compound	space group	case	theory	remark	result
Rh	Fm-3m	dilute solid solution of chromium	ML-DFT-r2SCAN	-	ΔH_sol (elemental solute reference) -0.57 eV
Sc3InN (100) on an Y3TaO7 (110) substrate	-	-	ML-r2SCAN+rVV10 with HSE06 band edges	this method failed a lab check	ΦBn 0.56 eV
BeSi3 on a-HfSiO4	-	-	ML-DFT-r2SCAN	a learned potential made the glass	unrelaxed W_sep 1.68 J/m^2
Ba5Nb4O15	P-3m1	Ba vacancy diffusion, ion charge: 2, path: the easiest	ML-HSE06 on a learned potential's paths	-	migration energy 0.96 eV